Estimated by a model fitted to DFT

hexagonal NdGa2(10-11) deposited on cubic trivanadium silicide (111) by surrogate r2SCAN+rVV10 -> work of separation 3.28 J/m²
hexagonal technetium(0001) deposited on cubic MgCu2(100) by surrogate r2SCAN+rVV10 -> work of separation 3.24 J/m²
hexagonal titanium aluminum carbide 312 (0001) deposited on trigonal lead metaantimonate (11-20) by surrogate r2SCAN+rVV10 (remark: this method failed a lab check: work of separation) -> work of separation 4.93 J/m²
Fd-3m LaRh2(100) on Fm-3m TiN(100) by surrogate r2SCAN+rVV10 -> work of separation 2.07 J/m²
hexagonal Ta3AlC2(0001) deposited on cubic HfW2(111) by surrogate r2SCAN+rVV10 -> work of separation 6.72 J/m²
orthorhombic copper diselenide (010) deposited on orthorhombic osmium diphosphide (010) by surrogate r2SCAN+rVV10 (remark: this method failed a lab check: work of separation) -> work of separation 1.65 J/m²
monoclinic hafnium triselenide (10-1) deposited on cubic xenon(110) by surrogate r2SCAN+rVV10 -> work of separation 0.15 J/m²
cubic LuRh2(110) deposited on tetragonal Hf5Te4(100) by surrogate r2SCAN+rVV10 -> work of separation 2.04 J/m²
Fm-3m LaH2(111) on Pnma MoGe2(001) by surrogate r2SCAN+rVV10 -> work of separation 2.3 J/m²
tetragonal TaMoN(001) deposited on cubic yttrium dihydride (111) by surrogate r2SCAN+rVV10 -> work of separation 2.01 J/m²
orthorhombic Ge2ON2(010) deposited on monoclinic indium tantalate (010) by surrogate r2SCAN+rVV10 -> work of separation 2.07 J/m²
hexagonal magnesium diboride (10-10) deposited on cubic rhodium(100) by surrogate r2SCAN+rVV10 -> work of separation 4.91 J/m²
cubic TiIr3(110) deposited on cubic LuPd(110) by surrogate r2SCAN+rVV10 -> work of separation 4.36 J/m²
tetragonal cadmium tin phosphide (110) deposited on rhombohedral KSmS2(10-14) by surrogate r2SCAN+rVV10 -> work of separation 0.55 J/m²
F-43m LiZnN(110) on Fm-3m LuN(100) by surrogate r2SCAN+rVV10 -> work of separation 1.99 J/m²
Cmcm Nb2B3(111) on Fm-3m Mg2Si(111) by surrogate r2SCAN+rVV10 (remark: this method failed a lab check: work of separation) -> work of separation 1.98 J/m²
tetragonal magnesium germanium phosphide (100) deposited on tetragonal magnesium silicon arsenide (100) by surrogate r2SCAN+rVV10 -> work of separation 2.32 J/m²
cubic TbHg(111) deposited on orthorhombic AlGaN2(110) [wurtzite (10-10)] by surrogate r2SCAN+rVV10 (remark: this method failed a lab check: work of separation) -> work of separation 2.41 J/m²
rhombohedral antimony(0001) deposited on tetragonal ruthenium dioxide (110) by surrogate r2SCAN+rVV10 -> work of separation 0.97 J/m²
monoclinic Pt3Si(11-1) deposited on orthorhombic barium germanate (001) by surrogate r2SCAN+rVV10 (remark: this method failed a lab check: work of separation) -> work of separation 1.29 J/m²
hexagonal AuSn(10-10) deposited on rhombohedral Bi2GeTe4(0001) by surrogate r2SCAN+rVV10 (remark: this method failed a lab check: work of separation) -> work of separation 0.44 J/m²
tetragonal Ti4O5(100) deposited on hexagonal rhodium monotelluride (10-11) by surrogate r2SCAN+rVV10 -> work of separation 2.55 J/m²
cubic iridium(110) deposited on cubic ScPt(110) by surrogate r2SCAN+rVV10 -> work of separation 4.56 J/m²
hexagonal zirconium diboride (10-11) deposited on cubic lanthanum monosulfide (100) by surrogate r2SCAN+rVV10 -> work of separation 1.67 J/m²